Estimated by a model fitted to DFT

α-quartz SiO2, single As atom replacing Si with the Li_i defect as its nearest neighbour by estimated HSE06 (remark: shallow levels aren't counted) -> E(+1/0) − E_VBM 2.85 eV
hexagonal La2O3, Br on O's site next to Ge on La's site by ML-estimated HSE06 -> defect-pair binding energy for Br_O(+1) + Ge_La(-1) → Br_O–Ge_La(0) 1.03 eV